- ZnAl2O4 (zinc aluminate) (Fd-3m), Cl substituting for O (ClO): ML-HSE06 (remark: further charges may be stable) transition level above valence band (+1/0) 5.9 eV
- calcium copper oxide CaCu2O4 (C2/c), Cr substituting for Cu (CrCu): ML-r2SCAN with HSE06 band edges (remark: further charges may be stable) transition level above valence band (+1/0) 1.6 eV
- Ca3Ta6Si4O26 (P-62m), Ta-on-Si antisite defect (TaSi): ML-DD-RSH-CAM (remark: further charges may be stable) transition level above valence band (+1/0) 6.0 eV
- Ir2Se3 (R-3c), interstitial Li: ML-r2SCAN+rVV10 with HSE06 band edges (remark: further charges may be stable) transition level above valence band (+1/0) 1.3 eV